According to ML-DFT-r2SCAN, Ca/P site exchange in Ca4P6O19 in Cm, no. 8 (charge: 0) has an E_f (close antisite pair) of 4.43 eV. According to ML-DFT-r2SCAN, Mg2Co2Sn in P4/mbm, no. 127 has a free-carrier plasma frequency of 2.29 eV. According to ML-r2SCAN and r2SCAN+rVV10, NiP2As6 in R3, no. 146 has an ε_s of 18.6. At the ML-r2SCAN+rVV10 level, thorium monophosphide (100) grown on germanium monosulfide (100), fit 2 (remark: this method failed a lab check) shows a work of separation (WoS) of 0.89 J/m^2.